# Estimates from a network trained on simulations for materials that may not exist

* V solute in Pt at 600 K: ML-DFT (r2SCAN) intergranular segregation free energy 0.00 eV
* CsCdAlF6 (cesium cadmium aluminum fluoride) (space group #74), neutral fluorine vacancy defect (v(F)), F-rich chemical potentials: ML-DFT (r2SCAN) energy of formation 5.58 eV
* ScBePS (space group P3m1): ML-hybrid DFT (HSE06) clamped-ion dielectric permittivity ε(∞) 8.5
* MgPd2In3 intermetallic (space group #63), (001) surface plane: an ML model of the study of adsorption in HSE06 (starting from r2SCAN's structures) E_ads of CH3 (HSE06) 0.88 eV
* TiSi2 contact on AlGaAs2 (110): ML-DFT (r2SCAN) interface energy 1.25 J m⁻²
* a-Te73Ge17Si10: ML-r2SCAN+rVV10 (remark: a learned potential made the glass) per-atom formation energy 0.05 eV/atom
* Ba3Al2As4 (barium aluminum arsenide) (space group #15), (101) surface plane, from the bulk band edges: ML-hybrid DFT (HSE06) ionization energy 3.69 eV
* a-Se64Ge20Sb16: ML-hybrid DFT (HSE06) (remark: a learned potential made the glass) predicted band gap excluding tail states 2.24 eV